ML-r2SCAN predicts that the (103) face of TaW (space group #129) has a surface energy σ of 3.27 J/m^2. ML-r2SCAN predicts that the (210) face of Yb2MgCu2 (space group #127) has a surface energy σ of 1.01 J/m^2. ML-r²SCAN+rVV10 predicts that the (130) face of K2SnSb2 (space group #72) has a surface energy σ of 0.29 J/m^2. ML-r2SCAN gives the (010) face of GaHf2O4 (space group #14) a surface energy σ of 0.83 J/m^2. ML-r²SCAN+rVV10 predicts that the (0001) face of KPrSnSe3 (space group #156) has a surface energy σ of 0.44 J/m^2. ML-r2SCAN gives the (010) face of ScAg5Pd9Au4 (space group #9) a surface energy σ of 1.30 J/m^2. ML-r²SCAN+rVV10 predicts that the (112) face of BiAuO4 (space group #129) has a surface energy σ of 0.70 J/m^2. ML-r2SCAN predicts that the (001) face of Zn7Co8Pd4RuRh10 (space group #47) has a surface energy σ of 1.68 J/m^2. ML-r²SCAN+rVV10 gives the (11-20) surface of Mg4TeSe3 (space group R3m) a surface energy σ of 0.53 J/m^2. ML-r2SCAN predicts that the (102) surface of Rh5S4Si (space group P4/mmm) has a surface energy σ of 0.91 J/m^2. ML-r2SCAN gives the (21-30) face of Cr2Tc2C3 (space group #187) a surface energy σ of 3.45 J/m^2. ML-r²SCAN+U gives the (120) face of Na2CdBaF6 (space group #33) a surface energy σ of 0.51 J/m^2.